Estimated by a model fitted to DFT

CsCl-type TiTc (110) on top of hexagonal LaGa2 (0001) / estimated r²SCAN+rVV10 / work of separation: 3.38 J/m^2
P6/mmm ThNi2(10-11) on R-3m RbTbS2(10-11) / estimated r²SCAN+rVV10 (remark: this method failed a lab check: work of separation) / work of separation: 1.19 J/m^2
monoclinic Pt6Si5 (001) on top of trigonal HfTe2 (0001) / estimated r²SCAN+rVV10 / work of separation: 0.83 J/m^2
orthorhombic CaTiO3 (100) on top of tetragonal Ba3In2O6 (001) / estimated r²SCAN+rVV10 / work of separation: 0.81 J/m^2
Sc(0001) on NiSi2(110) (fluorite structure) / estimated r²SCAN+rVV10 (remark: this method has passed no lab check, and failed one on pairs that react) / work of separation: 3.78 J/m^2
Al(001) on ZnF2(100) (rutile structure) / estimated r²SCAN+rVV10 (remark: this method has passed no lab check, and failed one on pairs that react) / work of separation: 1.18 J/m^2
P-43m Cu3NbS4(110) on Fm-3m Rb2Se(110) / estimated r²SCAN+rVV10 / work of separation: 1.11 J/m^2
Pm-3m HoHg(110) on I-4 Cu2ZnSnS4(100) / estimated r²SCAN+rVV10 (remark: this method failed a lab check: work of separation) / work of separation: 2.27 J/m^2